formula & symmetry & functional & zero-point energy (ZPE) [meV atom⁻¹] \\
\hline
rhombohedral Ca2InCr3Se8 & R-3m, rhombohedral & ML-DFT (r2SCAN) & 30.1 \\
monoclinic Ca3La6EuHg2 & Pm, monoclinic & ML-DFT (r2SCAN) & 15.3 \\
monoclinic MgB2TeO6 & C2/c, monoclinic & ML-DFT (r2SCAN) & 99 \\
monoclinic AcB3O6 & C2/c, monoclinic & ML-DFT (r2SCAN) & 111 \\
monoclinic BaCaNd2Mg2S7 & P2_1/c, monoclinic & ML-DFT (r2SCAN) & 35.9 \\
monoclinic dilithium tetraborate (Li2B4O7) & C2/c, monoclinic & ML-DFT (r2SCAN) & 120 \\
cubic K2NaLiMg4F12 & Fm-3m, cubic & ML-r2SCAN+rVV10 & 53.0 \\
GeF4 & I4/mmm & ML-r2SCAN+rVV10 & 62.0 \\
NaYMgTeO6 & P21 & ML-DFT (r2SCAN) & 68.0 \\
cubic Sc4MnNb3 & Pm-3m, cubic & ML-DFT (r2SCAN) & 28.4 \\
monoclinic CaZn5S6 & C2/m, monoclinic & ML-DFT (r2SCAN) & 34.6 \\
monoclinic Ba4CoTaO8 & Cm, monoclinic & ML-r2SCAN+U & 49.1 \\
trigonal Si3P4 & P31c, trigonal & ML-DFT (r2SCAN) & 60.6 \\
orthorhombic Ca2SrO3 & Immm, orthorhombic & ML-r2SCAN+U & 49.8 \\
triclinic K19Ba3Bi2Se3Cl25 & P-1, triclinic & ML-r2SCAN+rVV10 & 22.3 \\
rhombohedral MgCdTeSe & R3m, rhombohedral & ML-r2SCAN+rVV10 & 26.4 \\
tetragonal yttrium sesquitelluride (Y2Te3) & I4_1md, tetragonal & ML-r2SCAN+rVV10 & 20.6 \\
tetragonal BaNd2ZnS5 & I4/mcm, tetragonal & ML-DFT (r2SCAN) & 31.2 \\
tetragonal lanthanum oxide iodide (LaOI) & P4/nmm, tetragonal & ML-DFT (r2SCAN) & 35.3 \\
orthorhombic Cu4MgBi2S7 & C222_1, orthorhombic & ML-DFT (r2SCAN) & 33.7 \\
Cs4SrBr6 & P-4m2 & ML-r2SCAN+rVV10 & 13.4 \\
hexagonal LiAgCo2O4 & P6_3/mmc, hexagonal & ML-r2SCAN+U & 77 \\
NiAsS & P213 & ML-DFT (r2SCAN) & 40.2 \\
cubic PtSi23 & Pm-3n, cubic & ML-DFT (r2SCAN) & 58.4 \\
cubic In8SbP7 & F-43m, cubic & ML-r2SCAN+rVV10 & 35.7 \\
SnTiO4 & P1 & ML-DFT (r2SCAN) & 72.2 \\
tetragonal ZnGe4O9 & P4_2mc, tetragonal & ML-DFT (r2SCAN) & 79 \\
TiNa3O6 & R-3 & ML-r2SCAN+U & 60.7 \\
CaMg4Bi2Pd & R-3 & ML-DFT (r2SCAN) & 26.5 \\
cubic MnRh2S4 & Fd-3m, cubic & ML-DFT (r2SCAN) & 46.2 \\
NbCoAs & Pnma & ML-DFT (r2SCAN) & 36.4 \\
BaAsSe2 & C2 & ML-r2SCAN+rVV10 & 22.2 \\